ML estimates (not first-principles results).

RbMnNbO₅ (space group P2₁/c) was studied in ML-r2SCAN, where its elastic constant (C44) equals 33 GPa. Within ML-r2SCAN shifted to the HSE06 gap+SOC, NiAs₄Te₇ (space group P3̄m1) is found to have a refractive index at 589 nm of 4.4.